These calculated values have been blurred a little, so none is exact.

Based on approximate PBE0, the metastable (0/-) charge transition level above the VBM for the O self-interstitial in β-Ga2O3 is estimated at about 4.09 eV.
Here the lowest obtained energy ΔE_min at 3.79 Å defect spacing and charge +1, measured from the closest-pair configuration for the S-Al pair (S_O–Al_Zn) in B4 ZnO is given by approximate r2SCAN as about -0.65 eV.
Approximate HSE06 predicts the binding energy E_b (neutral pair from neutral constituents, positive if bound) for Be on Ga's site next to Zn on Ga's site in CuAu-I ordered InGaAs2 (P-4m2, an ordered alloy) to be 0.03 eV.
Entry for the 2D heterostructure PtTe2/WSSe: approximate r2SCAN+rVV10 with HSE06 band edges conduction band offset ΔE_c (positive if lower in WSSe) = 0.28 eV.
For the electron barrier height shift of P for Si in plane 1 (site 3, with 2 Ti, 2 Ge and 2 Si as neighbours) at a contact of amorphous Ti0.33(Si,Ge)0.67 on Si0.5Ge0.5, sample 4, approximate r2SCAN (VASP, relaxed, force limit: 0.01) yields about -0.17 eV.
The migration barrier for 3D diffusion obtained with approximate r2SCAN for V_Co-mediated Re_Co diffusion in CoSi2 (Fm-3m, no. 225, fluorite-type) is 1.81 eV.
The approximate r2SCAN (VASP, cutoff ev: 450, mesh ang: 32) functional places the E_seg per defect for a Σ11(113) grain boundary in cobalt with phosphorus replacing the host atom at the most spacious site at 0.0 eV.
